At the ML-r2SCAN level, amorphous Si–Al–O–N (20.1 at.% Si, 19.3 at.% Al, 43.6 at.% O and 17 at.% N) (remark: a learned potential made the glass) shows a ΔEf of -2.41 eV per atom.